Machine-learning estimates, not calculations

I migration by the vacancy mechanism in SiC (P63mc) (4H, on Si's site, paired with a vacancy of Si, charge -2) was studied in surrogate r2SCAN, where its migration barrier equals 4.01 eV.